Estimates from a network trained on simulations for materials that may not exist (not first-principles results)

Formula & Symmetry & Method & Result \\
\hline
Sc2Co2TcAg & No. 123 & ML-r2SCAN & direction-averaged coefficient of linear thermal expansion (CLTE) at 300 K 10.4 ppm/K \\
CaPbC6O14 & No. 35 & ML-r2SCAN & direction-averaged coefficient of linear thermal expansion (CLTE) at 300 K 14.0 ppm/K \\
La3NdYBi3Se16 & P4/nmm & ML-r2SCAN+rVV10 & direction-averaged coefficient of linear thermal expansion (CLTE) at 300 K 14.4 ppm/K \\
GeSi2O2 & P2221 & ML-r2SCAN, quasi-harmonic to first order & mean linear thermal expansion coefficient at 300 K from r2SCAN 5.4 ppm/K \\
RbNa8Sr3Zn3As6P & No. 26 & ML-r2SCAN & direction-averaged coefficient of linear thermal expansion (CLTE) at 300 K 22.1 ppm/K \\
bismuth sodium titanate & No. 146 & ML-r2SCAN, quasi-harmonic to first order & mean linear thermal expansion coefficient at 300 K from r2SCAN 9.1 ppm/K \\
KYO2 & No. 166 & ML-r2SCAN & direction-averaged coefficient of linear thermal expansion (CLTE) at 300 K 12.9 ppm/K \\
Sr2Li2CeBe2Si2B & No. 107 & ML-r2SCAN & direction-averaged coefficient of linear thermal expansion (CLTE) at 300 K 15.1 ppm/K \\
zinc tin nitride & No. 122 & ML-r2SCAN & direction-averaged coefficient of linear thermal expansion (CLTE) at 300 K 4.6 ppm/K \\
ScTiN2 & No. 166 & ML-r2SCAN, quasi-harmonic to first order & mean linear thermal expansion coefficient at 300 K from r2SCAN 7.2 ppm/K \\
AcGdSi2O7 & No. 147 & ML-r2SCAN & direction-averaged coefficient of linear thermal expansion (CLTE) at 300 K 4.6 ppm/K \\
Co7Si8B8Pt & No. 166 & ML-r2SCAN, quasi-harmonic to first order & mean linear thermal expansion coefficient at 300 K from r2SCAN 7.2 ppm/K \\
Sc2Ge & No. 62 & ML-r2SCAN, quasi-harmonic to first order & mean linear thermal expansion coefficient at 300 K from r2SCAN 11.2 ppm/K \\
Zn4SrS5 & No. 119 & ML-r2SCAN & direction-averaged coefficient of linear thermal expansion (CLTE) at 300 K 9.2 ppm/K \\
CaCo2Rb & No. 225 & ML-r2SCAN, quasi-harmonic to first order & mean linear thermal expansion coefficient at 300 K from r2SCAN 22.8 ppm/K \\
Mg2In & P-62m & ML-r2SCAN, quasi-harmonic to first order & mean linear thermal expansion coefficient at 300 K from r2SCAN 21.1 ppm/K \\
ScAl2Sn & No. 139 & ML-r2SCAN, quasi-harmonic to first order & mean linear thermal expansion coefficient at 300 K from r2SCAN 14.8 ppm/K \\
Zr3Ta7Mn7Si6 & No. 162 & ML-r2SCAN, quasi-harmonic to first order & mean linear thermal expansion coefficient at 300 K from r2SCAN 7.3 ppm/K \\
Fe4CoB3 & I4/mcm & ML-r2SCAN & direction-averaged coefficient of linear thermal expansion (CLTE) at 300 K 8.7 ppm/K \\
Mn2Fe3Zr4 & No. 164 & ML-r2SCAN, quasi-harmonic to first order & mean linear thermal expansion coefficient at 300 K from r2SCAN 10.8 ppm/K \\
Y2Th4SnSe12 & No. 12 & ML-r2SCAN, quasi-harmonic to first order & mean linear thermal expansion coefficient at 300 K from r2SCAN 11.0 ppm/K \\
Mg6CoS7 & R-3 & ML-r2SCAN, quasi-harmonic to first order & mean linear thermal expansion coefficient at 300 K from r2SCAN 14.9 ppm/K \\
Al8Mo3WN12 & No. 12 & ML-r2SCAN, quasi-harmonic to first order & mean linear thermal expansion coefficient at 300 K from r2SCAN 5.3 ppm/K \\
Hf4C2Se & No. 166 & ML-r2SCAN, quasi-harmonic to first order & mean linear thermal expansion coefficient at 300 K from r2SCAN 6.7 ppm/K \\
Nb3B4 & Immm & ML-r2SCAN & direction-averaged coefficient of linear thermal expansion (CLTE) at 300 K 5.2 ppm/K \\
aluminium vanadate & No. 1 & ML-r2SCAN, quasi-harmonic to first order & mean linear thermal expansion coefficient at 300 K from r2SCAN 5.3 ppm/K \\
MgPtGa & Pnma & ML-r2SCAN & direction-averaged coefficient of linear thermal expansion (CLTE) at 300 K 13.4 ppm/K \\
Mg4NiRh3 & No. 166 & ML-r2SCAN & direction-averaged coefficient of linear thermal expansion (CLTE) at 300 K 12.1 ppm/K \\
RuSi3O8 & No. 31 & ML-r2SCAN, quasi-harmonic to first order & mean linear thermal expansion coefficient at 300 K from r2SCAN 5.5 ppm/K \\
Hf2Rh5PtTi & I4mm & ML-r2SCAN, quasi-harmonic to first order & mean linear thermal expansion coefficient at 300 K from r2SCAN 8.2 ppm/K \\
Ta6Mo6C & No. 227 & ML-r2SCAN & direction-averaged coefficient of linear thermal expansion (CLTE) at 300 K 5.2 ppm/K \\
CaBa2Al & No. 63 & ML-r2SCAN, quasi-harmonic to first order & mean linear thermal expansion coefficient at 300 K from r2SCAN 19.1 ppm/K \\